# Machine-learning estimates for real and hypothetical materials (not first-principles results)

We ran ML-r²SCAN+U on Ru2PdNiBr6Cl6 (P-1, triclinic) and found that its first-moment Debye temperature is 319 K.